To the reader: each result here is what a machine-learned model estimates the named functional would give, not a calculation or measurement. Some random noise has been added.

For Si containing the Cr interstitial attached to a complex of one vacancy and three As on adjoining lattice sites, the neutral-interstitial binding energy at the ML-estimated HSE06 level of theory is 1.82 eV.
Note on an overlayer of Mg(0001) on rock salt-type TiN(001) with an amount of O equivalent to 0.44 ML at the buried interface (remark: this method has passed no lab check, and failed one on pairs that react): relaxed separation energy per unit area with ML-estimated r2SCAN+rVV10 is 1.47 J/m2.
Q: What is the ML-estimated r2SCAN segregation energy (best interface site versus semiconductor bulk, negative values favour pile-up) for the Zn-on-Si substitution at the interface of Sr on Si(111) (remark: an idealized interface)? A: -1.71 eV.
Result for a pair of adjacent defects in GaSb comprising one Li atom in place of a host Ga atom and Ca occupying one Ga site, ML-estimated HSE06 level, neutral-pair binding energy (positive when the pair is more stable than its separate neutral parts): about 0.7 eV.
The dopant segregation energy (best interface site relative to the semiconductor interior, negative if the interface is preferred) for a single Fe interstitial located at the Si(111)/IrO2 boundary (remark: an idealized interface), according to ML-estimated r2SCAN, is about -2.2 eV.
The ML-estimated HSE06 data give the neutral-pair binding energy for one Mn atom in an interstitial position and Be occupying one Zr site in adjacent positions in the zircon, ZrSiO4 lattice as 7.1 eV.
Q: What is the ML-estimated HSE06 sequential binding energy (energy with which the preformed neutral cluster holds one further neutral interstitial) for F at an interstitial site bound to a complex of one vacancy and two Te on adjoining lattice sites in Ge? A: about 1.75 eV.
For a film of Ag(111) on Ti-ended Mn5Si3-type Ti5Si3(10-11) with N at a dose of 1.4e15 cm^-2 at the interface (remark: this method has passed no lab check, and failed one on pairs that react), the relaxed adhesion energy (work per area to split the interface, minimized over which surface keeps the impurity) expected from ML-estimated r2SCAN+rVV10 is about 0.8 J/m2.
Our ML-estimated r2SCAN estimate of the bulk-to-interface transfer energy (dopant energy at the best interface site minus that in the semiconductor) for Zn on a host lattice site at the buried interface of NbPt2-covered Si(111) (remark: an idealized interface) is about -1.91 eV.
The entry for a vacancy with two Si on neighbouring lattice sites in germanium after capturing the Cl interstitial (remark: all defects neutral) records the ML-estimated HSE06 interstitial trapping energy as about 3.1 eV.
Within ML-estimated HSE06, the pair binding energy (neutral charge states, negative if unbound) for a single Co interstitial and W at an interstitial site side by side in Si comes to about 1.5 eV.
Turning to quartz-type GeO2 with Li at an interstitial site sitting right next to Se on the O sublattice, the ML-estimated HSE06 pair dissociation energy (energy needed to split the neutral pair into isolated neutral defects) amounts to -0.27 eV.
Estimated best-site segregation energy (interface minus semiconductor interior) for an extra Co atom between lattice sites at the interface of YGa6 on SiGe(110) (remark: an idealized interface) (ML-estimated r2SCAN): -1.87 eV.
Q: What is the ML-estimated r2SCAN+rVV10 relaxed work of adhesion for NaF(001) (rock salt structure) covered first with Al at a dose of 7.0e14 cm^-2 and then with In(101) (remark: this method failed a lab check: a work of adhesion's change between two substrates)? A: 0.6 J/m2.
Evaluating the pairing energy (isolated neutral defects minus neutral pair, positive if bound) for a complex of Sr substituting for Sn and Ru at an interstitial site at nearest-neighbour separation in SnO (P4/nmm) with ML-estimated HSE06 gives about 0.27 eV.
Note on TiN(001) bonded to molybdenum disilicide-type WSi2(001) with 1/3 ML of H in between (remark: this method has passed no lab check, and failed one on pairs that react): film-substrate work of separation (including relaxation, with the impurity remaining on the surface where it is more stable) with ML-estimated r2SCAN+rVV10 is about 1.6 J/m2.
ML-estimated r2SCAN | an interstitial O atom at the Si(110) face beneath a layer of WB (remark: an idealized interface) | bulk-to-interface segregation energy | 0.0 eV
For a system consisting of Be on a host lattice site with interstitial S as its nearest neighbour in diamond, the ML-estimated HSE06 pair binding energy (neutral charge states, negative if unbound) is 9.72 eV.
